Neural-network predictions for known or invented materials (not calculations).

We ran ML-r2SCAN on Mn16Ni47N (I4/mmm) and found that its modulus of rigidity (G) is 99 GPa.
When a-H48Mg28P12N12 (1.889 g/cc) is calculated with ML-r2SCAN+rVV10 (remark: a learned potential made the glass), the energy of formation ΔEf is -0.55 eV per atom.
When triclinic LuMoS4 (P-1) is calculated with ML-r2SCANh, the formation energy per atom is -1.31 eV per atom.
When the interface of Ba0.5Pb0.5Hf0.25Ti0.75O3 with PbHf0.25Ge0.75O3, strained to SrTiO3 (001) is calculated with an ML model of a dielectric-dependent hybrid+SOC (remark: this method failed a lab check), the conduction-band offset (second layer minus the first layer) is 0.42 eV.
When a ScPtSb(100) (F-43m)/CaMg2Bi2(10-11) (P-3m1) stack is calculated with ML-r2SCAN+rVV10 (remark: this method failed a lab check), the work of separation is 1.15 J/m2.
We ran ML-r2SCAN on Si(100) covered by RhAs, with Ag segregated at the interface and found that its interfacial energy σ is 0.47 J/m2.
When orthorhombic CaBe4CN2 (Amm2) is calculated with ML-r2SCAN, the modulus of rigidity (G) is 111 GPa.
We ran ML-r2SCAN+rVV10 with HSE06 band edges on HfPdSn(110) (F-43m) grown on La2O3(0001) (P-3m1), fit 2 and found that its valence-band offset (film minus the substrate) is 3.48 eV.
We ran ML-r2SCAN on a FeSc gate on amorphous HfO2, with 2 interfacial O atoms per nm² (remark: a learned potential made the glass) and found that its unrelaxed work of adhesion is 3.78 J/m2.
When CoAl(110) on top of In2O3(110) (bixbyite type) is calculated with ML-r2SCAN+rVV10 (remark: this method failed a lab check), the work of separation is 2.04 J/m2.
When trigonal PbPr4Ti4O15 (P-3c1) is calculated with ML-r2SCAN, the compression modulus is 175 GPa.
When a Mg(10-10) (P63/mmc)/TiO2(101) (P42/mnm) stack is calculated with ML-r2SCAN+rVV10 (remark: this method failed a lab check), the work of separation is 1.50 J/m2.
We ran ML-r2SCAN on monoclinic La7Ru2Te2 (P21/m) and found that its modulus of rigidity (G) is 17.7 GPa.
When P6/mmm YSi2(11-20) on Fm-3m LiI(100) is calculated with ML-r2SCAN+rVV10 (remark: this method failed a lab check), the work of separation is 0.38 J/m2.
When a Zr2Ni(101) (I4/mcm)/HfTe3(001) (P21/m) stack is calculated with ML-r2SCAN+rVV10 (remark: this method failed a lab check), the work of separation is 2.23 J/m2.
When R-3 CaPtF6(01-12) on I-4 Cu2ZnSnS4(100) is calculated with ML-r2SCAN+rVV10 with HSE06 band edges, the valence-band offset (film minus the substrate) is -3.00 eV.
We ran ML-r2SCAN+U+rVV10 on the (001) surface of CuVSeO6 (P-1) and found that its surface energy is 0.41 J/m2.
When a-Ta2O5-SiO2-ZrO2-HfO2 (molar ratio 36.1:27.2:25.9:10.9) is calculated with ML-r2SCAN+rVV10 (remark: a learned potential made the glass), the energy of formation ΔEf is -3.16 eV per atom.
When the interface of InAs0.1875P0.8125 with In0.875Al0.125As0.75P0.25, strained to In0.75Al0.25As (001) is calculated with ML-HSE06+SOC (remark: this method failed a lab check), the conduction-band offset (second layer minus the first layer) is -0.10 eV.
When a-Ge63Se28As9 is calculated with ML-r2SCAN+rVV10 (remark: a learned potential made the glass), the energy of formation ΔEf is 0.02 eV per atom.
When monoclinic InRhSe4 (P2/m) is calculated with ML-r2SCAN, the modulus of rigidity (G) is 17.4 GPa.
When a (001) slab of orthorhombic In2SbO (Pmmn) is calculated with ML-r2SCAN, the electron work function is 4.34 eV.
We ran ML-r2SCAN, quasi-harmonic to first order on orthorhombic Pd2Tl (Pnma) and found that its r²SCAN orientation-averaged coefficient of linear thermal expansion at 300 K is 17.3 ppm/°C.
When a-ZrO2-WO3-BaO-HfO2 (molar ratio 41:30:18:11) is calculated with ML-r2SCAN (remark: a learned potential made the glass), the ε(0) is 15.3.
We ran ML-r2SCAN on orthorhombic YPd6Zn5 (Cmmm) and found that its modulus of rigidity (G) is 43.9 GPa.
We ran ML-r2SCAN+rVV10 with HSE06 band edges on SrZnO2(001) (Pnma) grown on CuInSe2(110) (I-42d) and found that its valence-band offset (film minus the substrate) is -2.03 eV.
We ran ML-r2SCAN+U on Ba2Cu(VO4)2 (C2/m) and found that its compression modulus is 70 GPa.
We ran ML-r2SCAN and r2SCAN+rVV10 on triclinic ordered In0.5Ga0.5RhSe3 (P1) and found that its ε∞ is 13.0.
We ran ML-r2SCAN on trigonal Zr3Fe4Cu22Si6Pt6 (P3m1) and found that its predicted band gap Eg is 0.00 eV.
When Ca4AgIn12 (Im-3m) is calculated with ML-r2SCAN, the modulus of rigidity (G) is 20.1 GPa.
We ran ML-RPBE on a (0001) slab of trigonal RuPt3 (P-3m1) and found that its RPBE adsorption energy of N is 0.95 eV.
We ran ML-HSE06+SOC on In0.25Al0.75P/Al0.3125Ga0.6875As on GaAs(110) (remark: this method failed a lab check) and found that its conduction-band offset (second layer minus the first layer) is 0.24 eV.